Estimated by a model fitted to DFT

| Formula | Method | Remark | Result |
|---|---|---|---|
| cubic RbH(100)/cubic CaS(100) interface | surrogate r²SCAN+rVV10 | - | ideal work of separation (W_sep) 0.58 J/m² |
| B2 TiRe(100)/orthorhombic W2C(101) interface | surrogate r²SCAN+rVV10 | - | ideal work of separation (W_sep) 6.76 J/m² |
| Fd-3m Si(110) on Pm-3m PbTiO3(110) | surrogate r²SCAN+rVV10 | - | ideal work of separation (W_sep) 2.12 J/m² |
| monoclinic Y2Si2O7(010)/orthorhombic KAuO2(001) interface | surrogate r²SCAN+rVV10 | - | ideal work of separation (W_sep) 0.97 J/m² |
| Fd-3m SrPd2(111) on P63/mmc Pm(0001) | surrogate r²SCAN+rVV10 | - | ideal work of separation (W_sep) 2.08 J/m² |
| rhombohedral NaInSe2(10-14)/cubic MgAl2O4(110) interface | surrogate r²SCAN+rVV10 | - | ideal work of separation (W_sep) 0.94 J/m² |
| hexagonal Pt2B(10-10)/cubic YB12(111) interface | surrogate r²SCAN+rVV10 | - | ideal work of separation (W_sep) 3.73 J/m² |
| TiSi2(010) [Cmcm]/cubic InAs(110) interface | surrogate r²SCAN+rVV10 | this method failed a lab check: work of separation | ideal work of separation (W_sep) 1.58 J/m² |
| cubic LaNi2(111)/tetragonal Ta3B2(110) interface | surrogate r²SCAN+rVV10 | - | ideal work of separation (W_sep) 3.5 J/m² |
| P4/mmm NbIr(110) on Pnma Sb2Se3(101) | surrogate r²SCAN+rVV10 | this method failed a lab check: work of separation | ideal work of separation (W_sep) 2.28 J/m² |
| bcc Cr(100)/hexagonal AgCoO2(0001) interface | surrogate r²SCAN+rVV10 | this method failed a lab check: work of separation | ideal work of separation (W_sep) 2.17 J/m² |
| F-43m LuNiSb(110) on R-3m RbDyS2(10-14) | surrogate r²SCAN+rVV10 | - | ideal work of separation (W_sep) 1.13 J/m² |
| tetragonal Cu2WS4(001)/cubic Cu3TaS4(110) interface | surrogate r²SCAN+rVV10 | - | ideal work of separation (W_sep) 0.48 J/m² |
| Sc(0001) bonded to SrMoO4(001) (scheelite type) | surrogate r²SCAN+rVV10 | this method failed a lab check: a work of adhesion's change between two substrates | separation work 2.73 J/m² |
| cubic LuMg(111)/trigonal CaCd2Sb2(0001) interface | surrogate r²SCAN+rVV10 | this method failed a lab check: work of separation | ideal work of separation (W_sep) 2.19 J/m² |
| orthorhombic PdGe(111)/orthorhombic NbB(001) interface | surrogate r²SCAN+rVV10 | - | ideal work of separation (W_sep) 3.2 J/m² |